crystal, symmetry, system, functional, remark, result
amorphous Si78Ta14Al8 oxynitride with 17% N, -, -, an ML model of a learned potential, -, mass per unit volume 3.18 g/cm3
Fr2Se3, No. 69, -, ML-r²SCAN+rVV10, -, electron effective mass 0.57 mₑ
La2Be2HfO7, No. 143, -, ML-r2SCAN meta-GGA, -, static ε_r 24.5
BaGeSiS4, No. 11, iron-on-germanium substitution (Fe_Ge), ML-r²SCAN+rVV10 with HSE06 band edges, further charges may be stable, acceptor ionization energy (1−/0) 2.80 eV
hexagonal Mg(10-10)/rhombohedral CdCN2(01-12), -, -, ML-r²SCAN+rVV10, this method failed a lab check, work of separation 1.07 J/m²
Bi0.72Al0.13Zn0.09B0.06O1.46 glass, -, -, ML-r²SCAN+rVV10, a learned potential made the glass, density (d) 7.62 g/cm3
film of cubic Fe(110) on orthorhombic K2Se3(100), -, -, ML-r²SCAN+rVV10 with HSE06 band edges, this method failed a lab check, φ_Bn 0.95 eV
TiNi5, No. 65, -, ML-r2SCAN meta-GGA, -, heat of formation -0.27 eV per atom
BiBaO2Br, No. 11, -, ML-r²SCAN and r²SCAN+rVV10, -, static ε_r 11.9
yttrium sulfide, No. 12, temperature: 300, ML-r2SCAN meta-GGA, -, "Tr(κ_L)/3 of the isotopically pure material at 300 K (BTE, r2SCAN functional) 3.6 W/(m·K)"
CsKTiO3, No. 63, (112) surface, ML-r2SCAN meta-GGA, -, γ_surf 0.48 J/m²
titanium dioxide, No. 60, aluminum-on-titanium substitution (Al_Ti), ML-HSE06 hybrid DFT, further charges may be stable, acceptor ionization energy (1−/0) 0.69 eV
FrZnF3, No. 221, -, ML-r2SCAN meta-GGA, -, effective mass (holes) 1.82 mₑ
ZnSi2O5, P21/m, -, ML-r²SCAN and PBEsol+U, -, static ε_r 5.41
Ti3ZnCu2Ag3Se9, P-1, -, ML-r2SCAN meta-GGA, -, static ε_r 24.8
Zr2Nb2C3, No. 12, "Nb_Zr + Zr_Nb antisite pair, charge: 0", ML-r2SCAN meta-GGA, -, defect formation energy E_form of a closely spaced antisite pair 0.52 eV